| crystal | symmetry | system | method | remark | result |
|---|---|---|---|---|---|
| Ag2Ga2SeO3 | C2 | Si on Ga's site, in the growth that favours it most | ML-r2SCAN with HSE06 band edges | further charges may be stable | defect formation enthalpy with the Fermi energy at midgap 0.61 eV |
| Ba2Sc2O5 | C2/m | Sc_i, Δμ at the growth limit of lowest defect ΔH_f | ML-r2SCAN with HSE06 band edges | further charges may be stable | defect formation enthalpy with the Fermi energy at midgap -0.70 eV |
| Cd4TeSe3 | Pmm2 | Ge on Te's site | an ML model of the study of a defect (r2SCAN+rVV10, against HSE06's band edges, with one trapped carrier's self-interaction removed) | further charges may be stable | defect formation enthalpy at mid-gap E_F under the growth conditions most favourable to the defect 2.05 eV |
| Ag2VO2(AsO4) | P-1 | Si_V, Δμ at the growth limit of lowest defect ΔH_f | ML-r2SCAN with HSE06 band edges | further charges may be stable | defect formation enthalpy with the Fermi energy at midgap 2.27 eV |
| MgBeZn3Se5 | P1 | Nb on Mg's site, in the growth that favours it most | ML-r2SCAN+rVV10 with HSE06 band edges | further charges may be stable | defect formation enthalpy with the Fermi energy at midgap 1.81 eV |
| Sr3Al2Si3O12 | Ia-3d | v_Sr, Δμ at the growth limit of lowest defect ΔH_f | ML-r2SCAN with HSE06 band edges | further charges may be stable | defect formation enthalpy with the Fermi energy at midgap 0.40 eV |
| C16H32O4 | P-1 | H_C, Δμ at the growth limit of lowest defect ΔH_f | ML-r2SCAN with HSE06 band edges | further charges may be stable | defect formation enthalpy with the Fermi energy at midgap 1.34 eV |
| K6Ir2O9 | P2_1/c | v_O, Δμ at the growth limit of lowest defect ΔH_f | ML-r2SCAN with HSE06 band edges | further charges may be stable | defect formation enthalpy with the Fermi energy at midgap 0.58 eV |
| MgGa2SiAs4 | I-42m | Al_Mg, Δμ at the growth limit of lowest defect ΔH_f | ML-r2SCAN with HSE06 band edges | further charges may be stable | defect formation enthalpy with the Fermi energy at midgap 0.14 eV |
| Lu8Zr5O22 | Amm2 | F on O's site | an ML model of the study of a defect (r2SCAN, against HSE06's band edges) | further charges may be stable | defect formation enthalpy at mid-gap E_F under the growth conditions most favourable to the defect -1.32 eV |
| C16H10O4 | P2_1/c | O_i, Δμ at the growth limit of lowest defect ΔH_f | ML-r2SCAN with HSE06 band edges | further charges may be stable | defect formation enthalpy with the Fermi energy at midgap 1.59 eV |
| Cu2Hf2O5 | C2/m | Ni on Cu's site, in the growth that favours it most | ML-r2SCAN with HSE06 band edges | further charges may be stable | defect formation enthalpy with the Fermi energy at midgap 1.10 eV |
| Cs2S2 | Immm | interstitial H | an ML model of the study of a defect (r2SCAN+rVV10, against HSE06's band edges) | further charges may be stable | defect formation enthalpy at mid-gap E_F under the growth conditions most favourable to the defect 0.87 eV |
| RbSi3As3 | Pnma | N_As, Δμ at the growth limit of lowest defect ΔH_f | ML-r2SCAN+rVV10 with HSE06 band edges | further charges may be stable | defect formation enthalpy with the Fermi energy at midgap 1.58 eV |
| SrMgGe | Pnma | H_i | an ML model of the study of a defect (r2SCAN+rVV10, against HSE06's band edges) | further charges may be stable | defect formation enthalpy at mid-gap E_F under the growth conditions most favourable to the defect 0.70 eV |
| MgHfO3 | Pnma | interstitial H | an ML model of the study of a defect (r2SCAN, against HSE06's band edges) | further charges may be stable | defect formation enthalpy at mid-gap E_F under the growth conditions most favourable to the defect 1.11 eV |